Output of a DFT surrogate (not first-principles results).

CeHfO4 (Pm, No. 6) by ML-HSE06 → estimated energy gap 3.51 eV
PtSi3C4 (Pmn2_1, No. 31) by ML-r2SCAN → r2SCAN electronic dielectric constant 9.5
Fm-3m GeTe(110) on P-3m1 TiS2(0001) by ML-r²SCAN+rVV10 (remark: this method failed a lab check) → work per unit area to separate the interface into two free surfaces 0.40 J m⁻²
BaPdF2 (R-3m, No. 166), at T = 300 K by ML-r2SCAN → lattice contribution to thermal conductivity in the isotopically pure limit 2.83 W/(m K)
Ba8BeMn3Ge8O4S24 (I-4, No. 82) by ML-r2SCAN → incompressibility 42.7 GPa
ScTiCu (P4/nmm, No. 129), (001)-oriented surface by ML-r2SCAN → work function 3.09 eV
MgPd6Sn (P4/nmm, No. 129), (001)-oriented surface by ML-r2SCAN → work function 4.64 eV
La2SnO4 (P3_1, No. 144), (10-11)-oriented surface by ML-r2SCAN → valence band maximum below the vacuum level 4.27 eV
Hf2Mg4Zn9Au9 (P-42m) by ML-r2SCAN → incompressibility 109 GPa
BaAg(SO4)2 (C2/m, No. 12) by ML-r2SCAN → ΔH_f -1.69 eV per atom
monolayer MoSe2 on RhTe2 by ML-r²SCAN+rVV10 → W_ad (unrelaxed) 0.33 J m⁻²
double-layer CoCl2 by ML-r²SCAN+rVV10 (remark: this method failed a lab check) → energy per unit area required to separate the layers 0.207 J m⁻²
BaLaPd2 (Pmn2_1, No. 31) by ML-r2SCAN → ΔH_f -0.71 eV per atom
CaRhPdZn (I-4m2, No. 119) by ML-r2SCAN → estimated energy gap 0.00 eV
amorphous Si-Nb-O (cation ratio Si:Nb = 86:14) by ML-r²SCAN+rVV10 (remark: a learned potential made the glass) → Young's modulus (Y) 62 GPa
Ca3AlN3 (P21/c) by ML-HSE06 → estimated energy gap 3.65 eV
NaAl3SnP4 (R3m, No. 160), temperature: 300 by ML-r²SCAN+rVV10 → average lattice thermal conductivity κ_L at 300 K without isotope scattering (Boltzmann transport equation, r2SCAN) 10.8 W/(m K)
Pt(001) coating on MoB2(10−14) by ML-r²SCAN+rVV10 (remark: this method failed a lab check) → reversible work per unit area to separate the interface into two free surfaces 4.45 J m⁻²
β-(AlxGa1−x)2O3 (x = 0.25)–β-AlxIn1−xGaO3 (x = 0.5) heterointerface, (001) orientation, at the in-plane lattice constant of β-Al0.25Ga1.75O3 by an ML model of a dielectric-dependent hybrid + SOC (remark: this method failed a lab check) → VBO (β-Al0.5Ga1.5O3 relative to β-Al0.5In0.5GaO3) -0.24 eV
CdIn2P (Fm-3m, No. 225) by ML-r2SCAN → ω_p 6.48 eV
RbLa3NpNb3O15 (C2) by ML-r2SCAN → static relative permittivity 21.1
ZrWC2 (P6_3/mmc, No. 194), (0001)-oriented surface by ML-r2SCAN → work function 3.39 eV
MgGa2GeN4 (P-42m, No. 111), temperature: 300 by ML-r2SCAN → average lattice thermal conductivity κ_L at 300 K without isotope scattering (Boltzmann transport equation, r2SCAN) 113 W/(m K)
Sc4HfN4 (I4/m, No. 87) by ML-rev-vdW-DF2 → ΔH_f -1.90 eV per atom
amorphous SrSiTaON (14.3 at.% Sr, 13.9 at.% Si, 10.5 at.% Ta, 47.2 at.% O and 14.1 at.% N) by ML-r2SCAN (remark: a learned potential made the glass) → estimated E_gap (incl. tail states) 3.05 eV
K3Eu3Ta4Zn2Cr6O36 (P-42m, No. 111) by ML-r2SCAN → hole effective mass m_h* 12.4 m_e
ScTa3N4 (Pm-3m), (100) surface by an ML model of the study of adsorption in HSE06+D4 (starting from r²SCAN's structures) → adsorption energy ΔE_N calculated with HSE06+D4 -0.50 eV
ScIr2O6 (P4_2/mnm, No. 136) by ML-PBEsol → bulk resistivity at room temperature 51 μΩ cm
La2MgVO6 (P2_1/c, No. 14) by ML-HSE06 → estimated energy gap 2.73 eV
BaAcTcN4 (P2_1/m, No. 11) by ML-r2SCAN → hole effective mass m_h* 4.5 m_e
trigonal SnSe2(0001)/cubic YNiBi(110) heterostructure by ML-r²SCAN+rVV10 with HSE06 band edges → VBO (SnSe2 relative to YNiBi) -1.01 eV
YTiCo2 (R-3m, No. 166), (0001)-oriented surface by ML-r2SCAN → r2SCAN-calculated hydrogen adsorption energy ΔE_H -0.89 eV